Estimates for ideal, clean interfaces

Formula & Functional & Remark & Work of separation [J m⁻²] \\
\hline
Pnma Pd3B(001) on Cc Cu2GeS3(010) & ML-predicted r²SCAN+rVV10 & this method failed a lab check: work of separation & 1.71 \\